cadmium in molybdenum at 400 K was studied in ML-DFT (r2SCAN), where its Gibbs free energy of grain boundary segregation equals -1.0 eV.

Within ML-r²SCAN with HSE06 band edges, NbAu2 on Ga2AsP(110) (remark: this method failed a lab check) is found to have an n-type Schottky barrier of 1.1 eV.

The (110) surface of Cr2MnSi6 (space group C222) was studied in ML-DFT (r2SCAN), where its electron work function equals 4.5 eV.

Within ML-r²SCAN+rVV10, BaCuMnTe3 (space group P21/m) is found to have a plasma frequency of 1.8 eV.